At the ML model of the study of adsorption in HSE06+D4 (starting from r2SCAN's structures) level, the Hf₂SmSnC(010) surface (#63) shows an adsorption energy of CH3 by HSE06+D4 of -0.3 eV.
At the ML-r²SCAN level, the Ce₂Ho₃Cr₂₀In₄Si₆(410) surface (#62) shows an adsorption energy of O by r2SCAN of -2.8 eV.
At the ML model of the study of adsorption in HSE06 (starting from r2SCAN's structures) level, the (30-1) surface of LaIn3O6 (P21/m) shows an adsorption energy of F by HSE06 of 1.0 eV.
According to an ML model of the study of adsorption in HSE06+D4 (starting from r2SCAN+rVV10's structures), the AgFe₂AsS₂(010) surface (#9) has an adsorption energy of O by HSE06+D4 of 1.2 eV.
At the ML-RPBE level, the (0001) surface of ScZr3Si2 (P63/mmc) shows an adsorption energy of H by RPBE of -1.1 eV.
At the ML-r²SCAN level, the Lu₅CN₄(310) surface (#87) shows an adsorption energy of OH by r2SCAN of -1.0 eV.
At the ML-RPBE level, the MnNi₂Ge₂Ir(101̄1) surface (#164) shows an adsorption energy of H by RPBE of -0.3 eV.
According to an ML model of the study of adsorption in HSE06+D4 (starting from r2SCAN's structures), the (113) surface of Zr6Sc6Zn7Cu2 (P-4m2) has an adsorption energy of F by HSE06+D4 of -3.1 eV.
At the ML-RPBE level, the (310) surface of VSi3 (Pm-3m) shows an adsorption energy of CH3 by RPBE of 0.6 eV.
At the ML-r²SCAN level, the Co₈Au(001) surface (#139) shows an adsorption energy of H2O by r2SCAN of -0.3 eV.
According to ML-r²SCAN, the calcium tungstate(001) surface (#88) has an adsorption energy of S by r2SCAN of 1.3 eV.
According to an ML model of the study of adsorption in HSE06+D4 (starting from r2SCAN+rVV10's structures), the (102) surface of Ni3PtGe2 (Pmc21) has an adsorption energy of H by HSE06+D4 of -0.8 eV.
At the ML-RPBE level, the TaCoRh₂(112) surface (#139) shows an adsorption energy of NH by RPBE of -0.5 eV.
At the ML model of the study of adsorption in HSE06+D4 (starting from r2SCAN's structures) level, the NaReN₂(001) surface (#11) shows an adsorption energy of H by HSE06+D4 of -0.3 eV.
According to ML-RPBE, the Na₂ZnSn(0001) surface (#194) has an adsorption energy of H by RPBE of 0.5 eV.
According to ML-RPBE, the MgAg₂Zn₁₀(110) surface (#69) has an adsorption energy of OH by RPBE of -0.6 eV.